Estimated by a model fitted to DFT

1. hexagonal Zn (0001) grown on L12 HfIr$_3$ (100): ML-r2SCAN+rVV10 ideal work of separation 4.14 J/m^2
2. rhombohedral RbHoSe$_2$ (11$\bar{2}$0) grown on hexagonal CdSe (10$\bar{1}$0): ML-r2SCAN+rVV10 ideal work of separation 0.58 J/m^2
3. tetragonal Rb$_2$HgO$_2$ (110) grown on cubic AlP (110): ML-r2SCAN+rVV10 ideal work of separation 0.96 J/m^2
4. bcc Li (110) grown on hexagonal Pt$_2$B (0001): ML-r2SCAN+rVV10 ideal work of separation 2.85 J/m^2
5. monoclinic NbSe$_3$ (001) grown on tetragonal InGaP$_2$ (100) [zincblende (110)]: ML-r2SCAN+rVV10 (remark: this method failed a lab check: work of separation) ideal work of separation 0.51 J/m^2
6. spinel ZnAl$_2$S$_4$ (110) grown on tetragonal SnO$_2$ (110): ML-r2SCAN+rVV10 ideal work of separation 0.87 J/m^2
7. tetragonal NbTe$_4$ (100) grown on tetragonal Ba$_2$Nb$_5$O$_9$ (001): ML-r2SCAN+rVV10 ideal work of separation 1.12 J/m^2
8. hexagonal YB$_2$ (11$\bar{2}$0) grown on orthorhombic ScGe$_2$ (010): ML-r2SCAN+rVV10 ideal work of separation 2.76 J/m^2
9. rhombohedral Ni$_3$Se$_2$ (10$\bar{1}$1) grown on tetragonal SrGa$_4$ (112): ML-r2SCAN+rVV10 ideal work of separation 1.35 J/m^2
10. orthorhombic HfSi (110) grown on zinc-blende ZnTe (110): ML-r2SCAN+rVV10 (remark: this method failed a lab check: work of separation) ideal work of separation 1.04 J/m^2
11. P63/mmc Re(0001) on Fm-3m Rh(100): ML-r2SCAN+rVV10 ideal work of separation 5.37 J/m^2
12. film of Ba (110) on SrO (110): ML-r2SCAN+rVV10 (remark: this method failed a lab check: a work of adhesion's change between two substrates) ideal work of separation 1.09 J/m^2
13. cubic ScPd$_3$ (111) grown on hexagonal Co (0001): ML-r2SCAN+rVV10 ideal work of separation 3.33 J/m^2
14. orthorhombic Cu$_2$GeTe$_3$ (121) grown on tetragonal CdAs$_2$ (110): ML-r2SCAN+rVV10 (remark: this method failed a lab check: work of separation) ideal work of separation 0.8 J/m^2
15. fcc Al (110) grown on fcc Ni (110): ML-r2SCAN+rVV10 ideal work of separation 4.51 J/m^2
16. tetragonal Nb$_5$Te$_4$ (100) grown on cubic LaZn (110): ML-r2SCAN+rVV10 ideal work of separation 1.03 J/m^2
17. cubic Ir (111) grown on TiSi2-type RuAl$_2$ (111): ML-r2SCAN+rVV10 (remark: this method failed a lab check: work of separation) ideal work of separation 4.09 J/m^2
18. cubic TiW (100) [bcc (100)] grown on hexagonal Re (0001): ML-r2SCAN+rVV10 ideal work of separation 4.87 J/m^2
19. film of Pd (001) on W-terminated WC (0001): ML-r2SCAN+rVV10 (remark: this method has passed no lab check, and failed one on pairs that react) ideal work of separation 5.46 J/m^2
20. bcc Ta (110) grown on tetragonal TiAl (110): ML-r2SCAN+rVV10 ideal work of separation 4.09 J/m^2
21. fcc Al (110) grown on orthorhombic ScGe (001): ML-r2SCAN+rVV10 ideal work of separation 1.65 J/m^2
22. tetragonal Zr$_3$Te (100) grown on Heusler Co$_2$FeSi (100): ML-r2SCAN+rVV10 ideal work of separation 3.66 J/m^2
23. chalcopyrite-type CuPN$_2$ (101) grown on orthorhombic PbCl$_2$ (100): ML-r2SCAN+rVV10 ideal work of separation 0.93 J/m^2
24. orthorhombic CoB (210) grown on cubic NaCl (100): ML-r2SCAN+rVV10 (remark: this method failed a lab check: work of separation) ideal work of separation 0.62 J/m^2
25. Td-TaIrTe$_4$ (001) grown on fcc Al (110): ML-r2SCAN+rVV10 ideal work of separation 0.57 J/m^2
26. hexagonal TaB$_2$ (10$\bar{1}$1) grown on hexagonal Ti$_2$AlC (0001): ML-r2SCAN+rVV10 ideal work of separation 4.64 J/m^2
27. hexagonal Pt$_2$Si$_3$ (10$\bar{1}$0) grown on hexagonal Ru (0001): ML-r2SCAN+rVV10 ideal work of separation 3.58 J/m^2
28. monoclinic As$_2$Te$_3$ (001) grown on wurtz-stannite Cu$_2$ZnSiS$_4$ (010): ML-r2SCAN+rVV10 ideal work of separation 0.33 J/m^2
29. P6/mmm TaB2(10-11) on Fm-3m Mg2Sn(111): ML-r2SCAN+rVV10 (remark: this method failed a lab check: work of separation) ideal work of separation 1.31 J/m^2
30. hexagonal C (0001) grown on rhombohedral Bi$_2$Se$_3$ (0001): ML-r2SCAN+rVV10 (remark: this method failed a lab check: work of separation) ideal work of separation 0.29 J/m^2
31. orthorhombic PtGe (101) grown on trigonal La$_2$O$_2$Se (0001): ML-r2SCAN+rVV10 (remark: this method failed a lab check: work of separation) ideal work of separation 1.05 J/m^2
32. cubic Cu$_3$TaS$_4$ (100) grown on tetragonal HfO$_2$ (001): ML-r2SCAN+rVV10 ideal work of separation 0.66 J/m^2